Learned estimates of DFT results for materials that may not exist (not calculations):

ML-DFT (r2SCAN) gives MgPdTe [Pnma] an estimated band gap of 0.00 eV.

ML-r2SCAN and r2SCAN+rVV10 predicts that Na<sub>3</sub>LaBr<sub>6</sub> [R-3] has a static dielectric constant of 6.46.

ML-r2SCAN+rVV10 gives amorphous Na48Si33Ge16Al3 oxide (remark: a learned potential made the glass) a Young's modulus of 50.7 GPa.

ML-r2SCAN+rVV10 gives a-S<sub>51</sub>As<sub>26</sub>Ge<sub>23</sub> (remark: a learned potential made the glass) a density of 3.31 g/cm³.